# Surrogate-model predictions for possibly hypothetical materials

1. C12H18O2S [P-1]: ML-r2SCAN+rVV10 incompressibility 11.4 GPa
2. hexagonal Hf₅Ge₃(101̄0) on a rhombohedral RbNdSe₂(101̄4) substrate: ML-r2SCAN+rVV10 with HSE06 band edges (remark: this method failed a lab check; 4f levels left out) n-type Schottky barrier 0.23 eV
3. Ti dissolved in Mo at 500 K: ML-r²SCAN Gibbs free energy of grain boundary segregation -0.12 eV
4. orthorhombic GeAs [Cmcm], (100) surface plane: an ML model of the study of adsorption in HSE06+D4 (starting from r2SCAN's structures) E_ads of CO (HSE06+D4) -0.07 eV
5. monolayer Sb2Te3 on Pb(110): ML-r2SCAN+rVV10 with HSE06 band edges (remark: this method failed a lab check) n-type Schottky barrier -0.25 eV
6. tetragonal AgNiSr₂C [P4/mmm]: ML-r²SCAN predicted E_gap 0.00 eV
7. triclinic CoMgP₂H₂O₆ [P1̄]: ML-r2SCAN+U+rVV10 incompressibility 53 GPa
8. Im-3m Mo(110) on Pa-3 PdAs2(110): ML-r2SCAN+rVV10 (remark: this method failed a lab check) ideal work of separation 3.33 J/m^2
9. trigonal Zn₂Fe₃Mg₄ [P312], (0001) surface plane: ML-r²SCAN work function 3.56 eV
10. ML antimonene in contact with Ag(100): ML-r2SCAN+rVV10 Wad (unrelaxed) 0.89 J/m^2
11. monoclinic Rh₃Tc₂TbLa₂ [C2]: ML-r²SCAN plasma energy ħω_p 2.58 eV
12. triclinic ZnPO₃F [P1̄], scandium atom occupying a zinc lattice site: ML-HSE06 (remark: further charges may be stable) acceptor ionization energy (0/1−) 5.72 eV
13. rhombohedral HfSrO₃ [R3̄], diffusion of interstitial strontium, ion charge: 2, path: the easiest: ML-r2SCAN on a learned potential's paths activation energy for migration 1.28 eV
14. cubic NiSrSi₂ [Pm3̄m]: ML-r²SCAN resistivity ρ at 300 K 27.0 micro-ohm cm
15. interface between Zn(0001) and AlN(112̄0) (wurtzite structure): ML-r2SCAN+rVV10 with HSE06 band edges n-type Schottky barrier 2.65 eV
16. monoclinic RbBi₄P₂Ir₃S₉ [P2₁]: ML-r2SCAN+rVV10 shear modulus 28.3 GPa
17. amorphous La39Al31Ta30 oxide: ML-r2SCAN with HSE06's shift (remark: a learned potential made the glass; this method failed a lab check) predicted Eg (Tauc) 5.23 eV
18. trigonal La₂O₃(011̄1)/cubic ScPtSb(110) heterointerface: ML-r2SCAN+rVV10 with HSE06 band edges valence-band offset (La₂O₃ minus ScPtSb) -3.66 eV
19. amorphous As77Ta23 oxide: ML-r²SCAN (remark: a learned potential made the glass) energy of formation -2.10 eV per atom
20. beta-BaO₂H₂: ML-r²SCAN (remark: without LO-TO splitting) highest-frequency Γ mode without LO–TO splitting 3703 1/cm
21. Na2HfO3 [P-3], (0001) surface: ML-r2SCAN+rVV10 IP 3.47 eV
22. cubic GeTe(111)/tetragonal Ba₃In₂O₆(001) heterointerface: ML-r2SCAN+rVV10 with HSE06 band edges valence-band offset (GeTe minus Ba₃In₂O₆) 2.34 eV
23. orthorhombic PdSe₂ [Ima2]: ML-r²SCAN (remark: without LO-TO splitting) highest-frequency Γ mode without LO–TO splitting 256 1/cm
24. monoclinic Nd₁₂Sb₄S₃O₉ [C2/m]: ML-r2SCANh (remark: 4f levels left out) predicted E_gap 1.00 eV